Approximate values from a learned model for real and hypothetical materials (not simulated directly)

| compound | space group | system | theory | remark | result |
|---|---|---|---|---|---|
| monolayer SnO/Mg(0001) | - | - | ML-r²SCAN+rVV10 with HSE06 band edges | this method failed a lab check | electron barrier 1.5 eV |
| CrCeF$_6$ | Fm$\bar{3}$m, cubic | - | ML-r²SCAN+U and HSE06 | - | electronic permittivity 2.1 |
| SrZnSiSe4 | Fdd2 | - | ML-DFT (r2SCAN) | - | predicted band gap 2.8 eV |
| monolayer GaSe/VTe$_2$ | - | - | ML-r²SCAN+rVV10 | - | unrelaxed work of separation 0.3 J/m² |
| a-SiO$_2$/(Sc,Pb)O$_x$/a-HfO$_2$ (Sc:Pb = 50:50 in the interlayer) | - | - | ML-DFT (r2SCAN) | a learned potential made the glass; this method failed a lab check; the HfO2 is largely crystalline | threshold shift -0.57 V |
| Sc$_2$Mg$_3$N | I4/mmm, tetragonal | - | ML-DFT (r2SCAN) | - | phonon-limited resistivity at 300 K 18 μΩ cm |
| TaScO$_4$ | P2/c, monoclinic | N-on-O substitution (NO) | ML-hybrid DFT (HSE06) | further charges may be stable | transition level above valence band (0/-1) 2.2 eV |
| Th$_2$Ac$_5$S$_{12}$ | C2/m, monoclinic | - | ML-r²SCAN+rVV10 | - | energy of formation -2.4 eV/atom |
| B$_2$SnSb | C2/m, monoclinic | (100) slab | ML-DFT (r2SCAN) | - | work function 4.5 eV |
| NaLiAl2Te4 | Pc | (010) surface, from the bulk band edges | ML-DFT (r2SCAN) | - | ionization energy 5.7 eV |
| bilayer InPS4 | - | - | ML-r²SCAN+rVV10 | this method failed a lab check | work of separation 0.24 J/m² |
| monolayer BiOBr/PdBi$_2$ | - | - | ML-r²SCAN+rVV10 | - | unrelaxed work of separation 0.3 J/m² |